Machine-learning estimates, not calculations

Q: What does estimated r2SCAN give for Mo interstitial in the +4 charge state in ZrO2 (monoclinic)?
A: The migration enthalpy is 2.31 eV.

Q: What does surrogate HSE06 give for migration of interstitial Bi in Al2O3 (space group R-3c) (corundum, charge +5)?
A: The energy barrier for diffusion (excluding formation) is 4.63 eV.

Q: What does ML-r2SCAN give for vacancy-assisted Bi on C sites (with V_C) carrying total charge 0 in 4H-SiC?
A: The activation energy for migration is 5.31 eV.

Q: What does surrogate r2SCAN give for Nb in interstitial configuration with charge +1 in Ge (space group Fd-3m) (diamond-cubic)?
A: The migration energy is 1.34 eV.

Task: estimate the surrogate HSE06 result for interstitially diffusing Co carrying total charge +2 in HfO2 (polar orthorhombic).
Answer: migration barrier 2.86 eV

Task: estimate the ML-HSE06 result for interstitial C [0] in bixbyite Sc2O3.
Answer: migration enthalpy 2.27 eV

Q: What does estimated r2SCAN give for Ta_In + V_In complex, q = -1 in bixbyite In2O3?
A: The kinetic barrier to long-range diffusion is 3.26 eV.

Q: What does surrogate r2SCAN give for F substituting As and migrating via a As vacancy [-1] in zinc-blende GaAs?
A: The migration barrier is 2.32 eV.

Q: What does ML-estimated HSE06 give for Si_Ca–V_Ca pair carrying total charge -2 in CaF2 (fluorite-type)?
A: The diffusion barrier is 1.68 eV.

Q: What does estimated r2SCAN give for mobile interstitial Bi in charge state +3 in AlAs (space group F-43m) (zinc-blende)?
A: The hopping barrier for long-range diffusion is 1.61 eV.

Task: estimate the ML-estimated r2SCAN result for interstitial Se with charge +1 in InP (zinc-blende).
Answer: migration energy 1.11 eV

Task: estimate the ML-r2SCAN result for Pt_int, q = +2 in BeO (space group P63mc) (wurtzite).
Answer: migration barrier 1.65 eV

Q: What does ML-estimated r2SCAN give for vacancy-assisted Bi on Si sites (with V_Si) carrying total charge -2 in Si (space group Fd-3m) (diamond-cubic)?
A: The kinetic barrier to long-range diffusion is 1.78 eV.

Q: What does estimated r2SCAN give for interstitial Si carrying total charge +2 in GaSb (space group F-43m) (zinc-blende)?
A: The migration enthalpy is 0.93 eV.